Formula  Space group  Method  Remark  Result
CsCl-type PrHg (110)/orthorhombic Cu$_{3}$Sn (001) junction  -  ML-r2SCAN+rVV10  this method failed a lab check  work of separation (WoS) 2.06 J m⁻²
Sn$_{2}$B$_{3}$S$_{10}$O$_{30}$  No. 34  ML-r2SCAN+U and HSE06  -  static dielectric constant 6.8